These calculated values have been blurred a little, so none is exact

ZrO2, Ta_Zr + V_Zr complex with charge -3, monoclinic / approximate HSE06 / activation energy for migration (along [0 0 1]) 3.2 eV
Al2O3 (C2/m), interstitial Sb atom in the -1 charge state, θ-phase / approximate r2SCAN / migration barrier (along [0 1 0]) 0.23 eV
InP (F-43m), Sc on In moving with a neighbouring V_In in charge state -3, zinc-blende / approximate r2SCAN / energy barrier for diffusion (excluding formation) (in all three dimensions) 1.43 eV
ZrSiO4, diffusing W interstitials [+2], zircon-type, unpaired electrons: 2 / approximate HSE06 (remark: If the spin changes on the way, to 0 unpaired electrons, the barrier in r2SCAN could be as low as 0.99 eV; If the spin changes on the way, to 0 unpaired electrons, the barrier in HSE06 could be as low as 1.05 eV) / migration barrier (along [0 0 1]) 0.8 eV
ZnSe (F-43m), Br migration by the interstitial mechanism, zinc-blende, charge +1 / approximate HSE06 / migration energy (in all three dimensions) 0.4 eV
SnO, Mn_i with charge +2, tetragonal, unpaired electrons: 5 / approximate HSE06 / migration barrier (within the (0 0 1) plane) 0.41 eV